Neural-network predictions for materials that may not exist:

ML-r2SCAN+rVV10 predicts that Cr (110) (Im-3m) on SrGa4O7 (100) (C2/c), coincidence cell 2 (remark: this method failed a lab check) has a work per unit area to separate the interface into two free surfaces of 2.7 J m⁻².